# Output of a DFT surrogate for possibly hypothetical materials (not calculations)

formula & symmetry & system & theory & E_surf [J m-2] \\
\hline
Ca₄TeO₃(011̄8) slab & No. 166 & - & ML-r²SCAN+rVV10 & 0.57 \\
MgPdP & P63/mmc & (10-12) surface & ML-DFT-r2SCAN & 0.74 \\
Sc₄Bi₃(100) slab & No. 220 & - & ML-DFT-r2SCAN & 0.83 \\
Y₃Cr₈N₁₆(101̄0) slab & No. 194 & - & ML-DFT-r2SCAN & 1.85 \\